LaC2 on Si(111), with segregated Ti was studied in ML-r2SCAN with HSE06 band edges (remark: this method failed a lab check), where its electron barrier equals 0.31 eV.
a RhO2/6H-SiC (0001) Schottky contact was studied in ML-r2SCAN with HSE06 band edges (remark: this method failed a lab check), where its electron barrier equals 1.62 eV.
Within ML-r2SCAN with HSE06 band edges, MoIr on In2AsP(001) (remark: this method failed a lab check) is found to have an electron barrier of 0.02 eV.
a TiAl/Si (111) Schottky contact, with La segregation was studied in ML-r2SCAN with HSE06 band edges (remark: this method failed a lab check), where its electron barrier equals 0.28 eV.
TaRh3 on AlP(001) was studied in ML-r2SCAN with HSE06 band edges (remark: this method failed a lab check), where its electron barrier equals 0.72 eV.
LaGa2 on Si(001) was studied in ML-r2SCAN with HSE06 band edges (remark: this method failed a lab check), where its electron barrier equals 0.22 eV.
a PtIn2/4H-SiC (0001) Schottky contact was studied in ML-r2SCAN with HSE06 band edges (remark: this method failed a lab check), where its electron barrier equals 1.53 eV.
Within ML-r2SCAN with HSE06 band edges, a ZrGa2/Ge (110) Schottky contact (remark: this method failed a lab check) is found to have an electron barrier of 0.43 eV.